La3Ag4Rh3N2 in I-4m2 by ML-r²SCAN => formation energy per atom -0.6 eV atom⁻¹
monoclinic CsTlGeOSe2 in C2/m by ML-r2SCAN+rVV10 => electron effective mass 0.9 m_0
1L-BiOCl on a Rh(100) electrode by ML-r2SCAN+rVV10 with HSE06 band edges (remark: this method failed a lab check) => n-type SBH -0.2 eV
crystalline Mo3Ni on amorphous HfO2 by ML-r²SCAN (remark: a learned potential made the glass; this method failed a lab check) => effective work function 4.1 eV
cubic TbIrGa3 in Pm-3m, (211)-oriented surface by ML-r²SCAN => specific surface energy 1.4 J m-2
monoclinic Pb3Pa2Se8 in C2/m, neutral vacant Pb site, under lead-rich conditions by ML-r2SCAN+rVV10 => formation energy E_f 2.2 eV
MoSi-terminated Mo3Si(001) (A15 structure)/Zn(0001) interface by ML-r2SCAN+rVV10 (remark: this method failed a lab check) => work of interfacial separation per unit area 2.6 J m-2
CdSc4InO8 in F-43m by ML-r²SCAN => B_0 154 GPa
BaAg2TiS4 in I222 by ML-HSE06 => electronic dielectric constant 6.5
Nb in Im-3m, dilute Hf solute by ML-r²SCAN => solution energy referenced to the solute's elemental chemical potential 0.3 eV
BiMgVO5 in P21/c, Si on V's site by ML-HSE06 (remark: further charges may be stable) => acceptor level (−1/0) above E_v 0.7 eV
monoclinic ordered Ta0.5Nb0.5W2 in C2/m by ML-GGA-PBEsol => electron-phonon resistivity at 300 K 5 μΩ·cm